Throughout this document, values are a machine-learned model's estimates of what the named functional would produce, not calculations or measurements. Some random noise has been added.

As for a defect pair in Hf0.5Zr0.5O2 in hafnia's polar orthorhombic form, with Hf and Zr in alternate (001) planes with the Hf monovacancy next to one Re atom in place of a host Hf atom, the binding energy (neutral pair relative to its separate neutral parts, positive if bound) with ML-predicted HSE06 comes out at about 2.7 eV.
The ML-predicted r2SCAN+rVV10 functional places the work of separation after relaxation for the Tl(0001)/BaWO4(001) (scheelite structure) interface with S at an areal density of 4.8 nm^-2 (remark: this method failed a lab check: a work of adhesion's change between two substrates) at 0.4 J/m2.
The ML-predicted HSE06 value of the pair binding energy (energy of the isolated neutral defects minus that of the neutral pair) for monolayer WS2 with the V_S defect sitting right next to a single F adatom is 3.7 eV.
Turning to a single B adatom and As substituting for Se in adjacent positions in the monolayer MoSe2 lattice (remark: all defects neutral), the ML-predicted HSE06 pair binding energy amounts to 1.6 eV.
Note on Ir(111) deposited over 7.6 Si atoms per square nanometre on YF3(111) (β-YF3 structure) (remark: this method failed a lab check: a work of adhesion's change between two substrates): relaxed separation work with ML-predicted r2SCAN+rVV10 is 0.72 J/m².
For one Be atom in place of a host Ge atom and a single N atom replacing Si on neighbouring sites in SiGe (F-43m) (remark: all defects neutral), the ML-predicted HSE06 defect-defect binding energy is about 1.5 eV.
When one Ni atom in an interstitial position and an extra Al atom between lattice sites side by side in cubic BN is treated with ML-predicted HSE06, the complex binding energy (sum of the two neutral formation energies minus that of the neutral pair) is 3.1 eV.
Here the binding energy (energy released when two neutral defects form a neutral pair) for the nearest-neighbour configuration of Be on the Si sublattice and the Re_Si substitutional defect in silicon is given by ML-predicted HSE06 as about 0.8 eV.
